{"compound": "Li2NiSi3", "space_group": "P63/mmc, #194", "method": "ML-r2SCAN meta-GGA", "predicted energy gap [eV]": 0.0}
{"compound": "Ba4Mg3Sc9Ir4", "space_group": "P63/m, #176", "method": "ML-r2SCAN meta-GGA", "predicted energy gap [eV]": 0.0}
{"compound": "Sr4Cu2O7", "space_group": "P21/c", "method": "ML-r²SCAN+U+rVV10", "predicted energy gap [eV]": 1.0}
{"compound": "Sr5Y2Hf2Ga5", "space_group": "Cccm, #66", "method": "ML-r2SCAN meta-GGA", "predicted energy gap [eV]": 0.0}
{"compound": "K33Li2Y9O31", "space_group": "C2/m, #12", "method": "ML-r²SCAN+rVV10", "predicted energy gap [eV]": 2.5}
{"compound": "CaRhPdPt2", "space_group": "P4mm, #99", "method": "ML-r2SCAN meta-GGA", "predicted energy gap [eV]": 0.0}
{"compound": "Y2BiV2O8(PO4)", "space_group": "C2/c, #15", "method": "ML-r2SCAN meta-GGA", "predicted energy gap [eV]": 3.3}
{"compound": "La6ScIn", "space_group": "P4/mmm", "method": "ML-DFT (PBEsol)", "predicted energy gap [eV]": 0.0}
{"compound": "GdTa3O9", "space_group": "P1, #1", "method": "ML-r2SCAN meta-GGA", "predicted energy gap [eV]": 3.5}
{"compound": "CoScO3", "space_group": "R3c, #161", "method": "ML-r²SCAN+rVV10", "predicted energy gap [eV]": 1.5}
{"compound": "Zr3Co4Be7Si", "space_group": "Fm-3m", "method": "ML-r2SCAN meta-GGA", "predicted energy gap [eV]": 0.0}
{"compound": "Sr12Zn10Pd9Au", "space_group": "P-62m, #189", "method": "ML-r2SCAN meta-GGA", "predicted energy gap [eV]": 0.0}